Estimates, from a fitted model

Columns: ML-estimated formation enthalpy [eV/atom]; ML-estimated bulk modulus [GPa]; ML-estimated thermal conductivity [W/(m K)]
KNiPH₁₂O₁₀ is -1.36 30 1.17
Na2PdBr4 is -1.27 15 1.03
CaCsI₆K₃ is -1.75 11 0.51
samarium manganese oxide Sm₂Mn₂O₇ is -2.89 200 3.93
TlIn5Te8 is -0.41 22 0.51
strontium aluminum oxide Sr₂Al₂O₅ is -3.37 130 3.03
Fe0.9Ta0.1N0.91 is -0.31 190 11.5
Sr₂H₂WCl₈ is -1.75 25 0.75
Be6Ag3S3N7 is -0.41 70 3.37
HfAl0.3Zn2.7 is -0.32 110 25.6
intermetallic Hf₅Ni₃ is -0.40 130 6.0
B₂Au₅F₂₁ is -1.56 16 1.37
ErVZnSO8 is -2.41 90 2.53
Gd4PtO7 is -3.23 160 2.32
intermetallic SrPd₃ is -0.47 100 45.8
intermetallic GdV₂ (Fd3̄m, cubic) is 0.02 80 10.7
LiBrF₄ is -1.67 17 0.98
yttrium indium nitride Y₃In₂N₅ is -1.18 160 4.78
Y₃ZrNb₃As₂O₁₉ is -2.99 150 2.55
BiS₀.₁₆Se₀.₈₄I is -0.36 23 0.57
rubidium titanium oxide Rb₂TiO₃ is -2.65 47 1.51
lithium scandium fluoride LiScF₄ is -3.93 75 5.3
ytterbium nickel hydride Yb₃NiH₇ is -0.59 67 6.3
MoSe₆O₆F₃₀ is -1.64 10 1.20
Ta2Pd2O7 (Imma) is -2.15 160 6.2
iron palladium fluoride FePd₃F₉ is -1.86 74 3.32
tantalum osmium oxide Ta₃Os₃O₁₁ is -2.08 270 7.7
Na₃BF₆ is -3.13 38 1.93
intermetallic LaGa₃ is -0.59 67 22.4
intermetallic Ce₂Al is -0.31 38 5.2
SbF5 is -2.26 14 2.57
H₆N₇Na₃Si₃ is -0.72 54 3.64